| crystal | space group | theory | Poisson's ratio |
|---|---|---|---|
| hexagonal Ca2NiGa3 | P63/mmc | ML-DFT-r2SCAN | 0.219 |